At the ML-r2SCAN meta-GGA level, Fe2MgPd9 [P4/mmm] shows a formation energy of -0.26 eV per atom. At the ML-r2SCAN meta-GGA level, WGa6Al5 [Cmmm] shows a K0 of 94 GPa. According to ML-r2SCAN meta-GGA, AgGeRuS3Sb [P-1] has a predicted E_gap of 0.84 eV. At the ML-r2SCAN meta-GGA level, Ra and O on each other's sites in Ra3Hf2O7 [I4/mmm] (charge: 0) shows a close anti-site pair energy of 10.06 eV. According to ML-r2SCAN meta-GGA, a single lanthanum impurity atom in gold (Au) has an enthalpy of solution from the pure element of -2.16 eV. At the ML-r²SCAN+rVV10 level, the P2Te3 bilayer (remark: this method failed a lab check) shows a reversible work of separation per unit interface area of 0.329 J m⁻². According to ML-r2SCAN meta-GGA, the (010) face of BC2Cr3 [Cmcm] has a surface energy per unit area of 1.92 J m⁻². At the ML-r2SCAN meta-GGA level, Mn3Te4 [Fd-3m] shows a predicted E_gap of 0.00 eV. At the ML-r2SCAN meta-GGA level, Ta3Au/Si(100) shows an interface energy per unit area of 0.65 J m⁻². According to ML-r2SCAN meta-GGA, MoNbSi4 [P4/mmm] has a shear modulus G of 169 GPa. At the ML-r2SCAN meta-GGA level, the (310) surface of Pr5In5Pd6Rh4 [I4/mmm] shows a surface energy per unit area of 1.20 J m⁻². According to an ML model of a dielectric-dependent hybrid with spin–orbit coupling, CaHfO3/AgTaO3 on La0.5Y0.5Al0.25Lu0.75O3(001) (remark: this method failed a lab check) has a conduction band offset of the second layer with respect to the first layer of -2.48 eV.